Estimates, from a fitted model

For each compound: ML-estimated elastic constant c11 [GPa]; ML-estimated bulk modulus K [GPa]; ML-estimated formation enthalpy [eV/atom]
Mn3Al2Si2.7Ti0.3O12: 298, 171, -2.95
CaSb12Ru4: 171, 100, -0.32
BaCF6: 54, 36.9, -2.98
Se0.9Pt0.1: 33.8, 22.6, -0.10
YNi2B2N: 318, 197, -0.78
C0.2Ge0.8O2: 89, 54, -1.85
PdC: 217, 170, 0.23
selenium(VI) fluoride (SeF6): 8.9, 6.9, -1.62
ZrN2 (P6/mmm, #191): 491, 282, -1.23
Y2MnAl: 98, 66, -0.29
LuNi10Nb2: 285, 192, -0.32
Mo0.97Fe0.03 (Im-3m, #229): 444, 263, -0.01
CeO6: 60, 27.3, -1.46
Be0.9Zn0.1O: 394, 199, -2.98
Cu0.256Ag0.064Bi2Se3: 66, 41.4, -0.32
ScW6In6: 257, 148, 0.04